ML-r²SCAN gives glassy GeOxNy (N/(N+O) = 0.35) (remark: a learned potential made the glass) an estimated Eg including tail states of 2.50 eV.

ML-r²SCAN+D3 predicts that glassy As47Ge12S9Te32 (remark: a learned potential made the glass) has an estimated band gap excluding tail states of 1.17 eV.

ML-r²SCAN gives amorphous La40Si39Al21 oxynitride with 20% N (remark: a learned potential made the glass) an estimated Eg including tail states of 3.37 eV.

ML-HSE06 predicts that glassy Ge14S62Si24 (remark: a learned potential made the glass) has an estimated band gap excluding tail states of 3.18 eV.

ML-HSE06 predicts that glassy Ge47Sb10Se23Te20 (remark: a learned potential made the glass) has an estimated band gap excluding tail states of 1.40 eV.

ML-r²SCAN gives glassy Sc0.49Ta0.23Si0.21Al0.07OxNy (N/(N+O) = 0.23) (remark: a learned potential made the glass) an estimated Eg including tail states of 3.06 eV.

ML-r²SCAN predicts that glassy Si0.64Sr0.36OxNy (N/(N+O) = 0.28) (remark: a learned potential made the glass) has an estimated Eg including tail states of 3.33 eV.

ML-HSE06 gives glassy Ge17S36Sb41Si6 (remark: a learned potential made the glass) an estimated band gap excluding tail states of 1.61 eV.

ML-r²SCAN+D3 predicts that glassy Ge17Se45Te38 (remark: a learned potential made the glass) has an estimated band gap excluding tail states of 1.28 eV.

ML-r²SCAN gives amorphous La48Si47Ti5 oxynitride with 24% N (remark: a learned potential made the glass) an estimated Eg including tail states of 2.98 eV.

ML-HSE06 gives glassy Si0.71Mg0.18Sc0.11OxNy (N/(N+O) = 0.14) (remark: a learned potential made the glass) an estimated Eg including tail states of 4.71 eV.

ML-r²SCAN predicts that amorphous Si53Y33Sr14 oxynitride with 33% N (remark: a learned potential made the glass) has an estimated Eg including tail states of 3.42 eV.

ML-r²SCAN+D3 gives glassy As13Ge22S57Se8 (remark: a learned potential made the glass) an estimated band gap excluding tail states of 2.23 eV.

ML-HSE06 predicts that amorphous As22Si8Te51Se19 (remark: a learned potential made the glass) has an estimated band gap excluding tail states of 1.58 eV.

ML-r²SCAN gives amorphous As60Sc22Y18 oxide (remark: a learned potential made the glass) an estimated Eg including tail states of 3.70 eV.

ML-HSE06 gives glassy Si0.59Al0.28Ti0.13OxNy (N/(N+O) = 0.07) (remark: a learned potential made the glass) an estimated Eg including tail states of 3.83 eV.

ML-HSE06 gives glassy Ge0.7Te0.3 (remark: a learned potential made the glass) an estimated band gap excluding tail states of 1.31 eV.

ML-r²SCAN+D3 gives glassy As52S32Se16 (remark: a learned potential made the glass) an estimated band gap excluding tail states of 1.78 eV.

ML-HSE06 predicts that glassy As15Se74Si11 (remark: a learned potential made the glass) has an estimated band gap excluding tail states of 2.38 eV.

ML-r²SCAN+D3 predicts that glassy Ge27Se68Si5 (remark: a learned potential made the glass) has an estimated band gap excluding tail states of 1.74 eV.

ML-r²SCAN+D3 predicts that glassy Ge16S20Sb9Se55 (remark: a learned potential made the glass) has an estimated band gap excluding tail states of 1.75 eV.

ML-r²SCAN+D3 gives glassy Ge26Se58Si16 (remark: a learned potential made the glass) an estimated band gap excluding tail states of 1.86 eV.

ML-HSE06 predicts that amorphous As75Mg25 oxynitride with 40% N (remark: a learned potential made the glass) has an estimated Eg including tail states of 3.35 eV.

ML-HSE06 gives amorphous Si81La13Al6 oxynitride with 38% N (remark: a learned potential made the glass) an estimated Eg including tail states of 4.41 eV.